Q: What does ML-r²SCAN give for CoNi6Ga (P4/mmm)?
A: The unscreened free-carrier plasma energy ħω_p is 5.17 eV.

Q: What does ML-r²SCAN give for Au2 Cu2 Ni3 (#12)?
A: The unscreened free-carrier plasma energy ħω_p is 5.00 eV.

Q: What does ML-r²SCAN give for B1 Ge6 Th10 (#162)?
A: The unscreened free-carrier plasma energy ħω_p is 2.34 eV.

Q: What does ML-r²SCAN give for La4 Sn12 Tm1 (#229)?
A: The unscreened free-carrier plasma energy ħω_p is 4.44 eV.

Q: What does ML-r²SCAN give for Cu5 Ga2 Mn1 (#123)?
A: The unscreened free-carrier plasma energy ħω_p is 6.12 eV.

Task: estimate the ML-r²SCAN result for TbCuSi (P4/mmm).
Answer: unscreened free-carrier plasma energy ħω_p 3.25 eV

Q: What does ML-r²SCAN give for La2 Te1 Zn1 (#225)?
A: The unscreened free-carrier plasma energy ħω_p is 3.17 eV.

Task: estimate the ML-r²SCAN result for Fe3Pd8Pt3Au6 (P-3m1).
Answer: unscreened free-carrier plasma energy ħω_p 5.21 eV

Task: estimate the ML-r²SCAN result for Au2 Ga4 Zr3 (#12).
Answer: unscreened free-carrier plasma energy ħω_p 3.35 eV

Q: What does ML-r²SCAN give for Au11 Sc1 Sr1 (#12)?
A: The unscreened free-carrier plasma energy ħω_p is 4.33 eV.

Q: What does ML-r²SCAN give for Nb4AuSe2 (Cmcm)?
A: The unscreened free-carrier plasma energy ħω_p is 2.66 eV.

Task: estimate the ML-r²SCAN result for BaAlGe (P63/mmc).
Answer: unscreened free-carrier plasma energy ħω_p 3.19 eV

Task: estimate the ML-r²SCAN result for ordered NdHfGe0.5Si0.5 (#99).
Answer: unscreened free-carrier plasma energy ħω_p 2.86 eV

Q: What does ML-r²SCAN give for Ba1 Co15 In12 Li4 Sr3 (#7)?
A: The unscreened free-carrier plasma energy ħω_p is 2.51 eV.

Q: What does ML-r²SCAN give for Pd1 Rh1 Th1 (#59)?
A: The unscreened free-carrier plasma energy ħω_p is 4.03 eV.

Q: What does ML-r²SCAN give for LaTlCoSi6Ge (P63/mmc)?
A: The unscreened free-carrier plasma energy ħω_p is 3.56 eV.

Q: What does ML-r²SCAN give for Ag1 Al1 Cu3 Sc4 Zr2 (#6)?
A: The unscreened free-carrier plasma energy ħω_p is 2.07 eV.

Q: What does ML-r²SCAN give for Ag1 In1 La2 (#11)?
A: The unscreened free-carrier plasma energy ħω_p is 2.04 eV.

Q: What does ML-r²SCAN give for Ca4 Ga16 Sc1 Y3 (#148)?
A: The unscreened free-carrier plasma energy ħω_p is 3.62 eV.

Q: What does ML-r²SCAN give for Cr2 Mn1 Si6 (#21)?
A: The unscreened free-carrier plasma energy ħω_p is 1.39 eV.

Q: What does ML-r²SCAN give for Al1 Au6 Sn1 (#189)?
A: The unscreened free-carrier plasma energy ħω_p is 6.05 eV.

Task: estimate the ML-r²SCAN result for Ba3Ca13 (Amm2).
Answer: unscreened free-carrier plasma energy ħω_p 1.70 eV

Task: estimate the ML-r²SCAN result for CaMg8In4 (I4/mmm).
Answer: unscreened free-carrier plasma energy ħω_p 5.33 eV

Q: What does ML-r²SCAN give for Ca2 Hf1 Rh3 (#71)?
A: The unscreened free-carrier plasma energy ħω_p is 4.71 eV.